Surrogate-model predictions

{"compound": "Fdd2 Y3Ge5(011) on Pmc21 AlInN2(100) [wurtzite (11-20)]", "method": "surrogate r²SCAN+rVV10", "remark": "this method failed a lab check: work of separation", "work of separation [J m-2]": 2.25}
{"compound": "Cmc21 BaZnF4(010) on R-3m RbLuO2(0001)", "method": "surrogate r²SCAN+rVV10", "work of separation [J m-2]": 0.3}